Surrogate-model predictions

- In2O3 [Ia-3], W migration by the interstitial mechanism, bixbyite, charge +2: surrogate DFT-HSE06 migration barrier 1.74 eV
- wurtzite GaN, Cl on the N site adjacent to S on the N site: ML-predicted DFT-HSE06 association energy for Cl<sub>N</sub><sup>0</sup> + S<sub>N</sub><sup>+1</sup> ⇌ (Cl<sub>N</sub>–S<sub>N</sub>)<sup>+1</sup> (positive means attraction) 0 eV
- beta-Ga<sub>2</sub>O<sub>3</sub> [C2/m], F at an interstitial site adjacent to interstitial O: ML-DFT-HSE06 association energy for F<sub>i</sub><sup>-1</sup> + O<sub>i</sub><sup>0</sup> ⇌ (F<sub>i</sub>–O<sub>i</sub>)<sup>-1</sup> (positive means attraction) 0.53 eV
- wurtzite AlN, Cl on the N site adjacent to Zr on the Al site: ML-predicted DFT-HSE06 association energy for neutral pair from neutral constituents (positive means attraction) 1.35 eV
- 2H-S<sub>2</sub>W [P6<sub>3</sub>/mmc], Mo on the W site adjacent to Se on the S site: ML-DFT-HSE06 association energy for Mo<sub>W</sub><sup>0</sup> + Se<sub>S</sub><sup>0</sup> ⇌ (Mo<sub>W</sub>–Se<sub>S</sub>)<sup>0</sup> (positive means attraction) -0.1 eV
- InGaZnO4 [P2/m], Te on O's site next to a vacancy of O, an ordered alloy: surrogate DFT-HSE06 association energy for Te<sub>O</sub><sup>0</sup> + V<sub>O</sub><sup>0</sup> ⇌ (Te<sub>O</sub>–V<sub>O</sub>)<sup>0</sup> (positive means attraction) 0.79 eV
- monoclinic HfO<sub>2</sub>, N on the O site adjacent to N at an interstitial site: ML-predicted DFT-HSE06 (remark: shallow levels aren't counted) trap level E<sub>t</sub> − E<sub>v</sub> (+6/+4) 0.53 eV
- α-Al2O3 [R-3c], C on O's site next to interstitial F: ML-DFT-HSE06 (remark: shallow levels aren't counted) trap level E<sub>t</sub> − E<sub>v</sub> (+5/+3) 1.2 eV
- zinc-blende AsGa, Ge on the Ga site adjacent to Se on the As site: ML-predicted DFT-HSE06 association energy for Ge<sub>Ga</sub><sup>+1</sup> + Se<sub>As</sub><sup>+1</sup> ⇌ (Ge<sub>Ga</sub>–Se<sub>As</sub>)<sup>+2</sup> (positive means attraction) -0.54 eV
- 4H-CSi, Au on the Si site adjacent to F on the C site: ML-estimated DFT-HSE06 association energy for E<sub>F</sub> at the VBM (positive means attraction) 2.08 eV
- CdTe [F-43m], Be migration by the vacancy mechanism, zinc-blende, on Cd's site, paired with a vacancy of Cd, charge -2: estimated DFT-HSE06 migration barrier 1.6 eV
- low quartz (O<sub>2</sub>Si), Ba on the Si site adjacent to Sc on the Si site: ML-predicted DFT-HSE06 association energy for Ba<sub>Si</sub><sup>+1</sup> + Sc<sub>Si</sub><sup>0</sup> ⇌ (Ba<sub>Si</sub>–Sc<sub>Si</sub>)<sup>+1</sup> (positive means attraction) 1.96 eV
- monoclinic ZrO2 [P21/c], Sb on Zr's site next to interstitial O: ML-predicted DFT-HSE06 association energy for neutral pair from neutral constituents (positive means attraction) 1.16 eV
- diamond cubic Si [Fd-3m], C at an interstitial site adjacent to Fe at an interstitial site: ML-estimated DFT-HSE06 association energy for E<sub>F</sub> at the VBM (positive means attraction) 0.76 eV
- β-N<sub>4</sub>Si<sub>3</sub> [P6<sub>3</sub>/m], K on the Si site adjacent to O on the N site: estimated DFT-HSE06 association energy for E<sub>F</sub> at the VBM (positive means attraction) 1.25 eV
- monoclinic HfO<sub>4</sub>Zr [Pc], Cd on the Hf site adjacent to a vacancy on the Hf sublattice, ordered alloy: estimated DFT-HSE06 association energy for Cd<sub>Hf</sub><sup>0</sup> + V<sub>Hf</sub><sup>0</sup> ⇌ (Cd<sub>Hf</sub>–V<sub>Hf</sub>)<sup>0</sup> (positive means attraction) 1.25 eV
- C-type O<sub>3</sub>Sc<sub>2</sub>, S on the O site adjacent to Ti on the Sc site: ML-predicted DFT-HSE06 association energy for S<sub>O</sub><sup>0</sup> + Ti<sub>Sc</sub><sup>-1</sup> ⇌ (S<sub>O</sub>–Ti<sub>Sc</sub>)<sup>-1</sup> (positive means attraction) 0.67 eV
- cubic BN, Cl on the N site adjacent to Cl on the N site: ML-predicted DFT-HSE06 (remark: shallow levels aren't counted) trap level E<sub>t</sub> − E<sub>v</sub> (+1/0) 5.03 eV
- diamond-cubic Ge, substitutional Al adjacent to substitutional Zn: surrogate DFT-HSE06 (remark: shallow levels aren't counted) trap level E<sub>t</sub> − E<sub>v</sub> (-2/-3) 0.52 eV
- orthorhombic N<sub>2</sub>OSi<sub>2</sub> [Cmc2<sub>1</sub>], Sc on the Si site adjacent to Cr at an interstitial site: ML-estimated DFT-HSE06 (remark: shallow levels aren't counted) trap level E<sub>t</sub> − E<sub>v</sub> (0/-1) 4.45 eV
- rock-salt MgO, Cd on the Mg site adjacent to H at an interstitial site: surrogate DFT-HSE06 (remark: shallow levels aren't counted) trap level E<sub>t</sub> − E<sub>v</sub> (+2/+1) 0.4 eV
- fluorite-type CaF<sub>2</sub> [Fm-3m], migration of the Re<sub>Ca</sub>–V<sub>Ca</sub> pair, q = -1: estimated DFT-r2SCAN migration barrier 2.65 eV